Output of a DFT surrogate for materials that may not exist.

We ran ML-DFT (r2SCAN) on the (111) surface of Y2Mo10Os2N11 (Pnnm) and found that its surface energy is 2.3 J/m2.

We ran ML-hybrid DFT (HSE06) on Zr3Co8Ni (R3m) and found that its estimated band gap is 0.0 eV.

When orthorhombic Zr₄Sc₅Se₅S₉ (Amm2) is calculated with ML-r2SCAN+rVV10, the estimated band gap is 0.0 eV.

We ran ML-DFT (r2SCAN) on a (010) slab of monoclinic Cs₂KCo(CN)₆ (P2₁/c) (from the bulk band edges) and found that its ionization energy is 7.9 eV.

When YNiAl6 (P4/mmm) is calculated with ML-hybrid DFT (HSE06), the estimated band gap is 0.0 eV.

When rhombohedral CsPb₂(TaO₄)₃ (R-3c) is calculated with ML-hybrid DFT (HSE06), the electronic permittivity is 4.6.

When Li2TcF6 (P-31m) is calculated with ML-DFT (r2SCAN), the estimated band gap is 2.6 eV.

When a (11-20) slab of hexagonal intermetallic Na₃NiPd₂Sn₃ (P-62m) is calculated with ML-DFT (r2SCAN), the surface energy is 0.7 J/m2.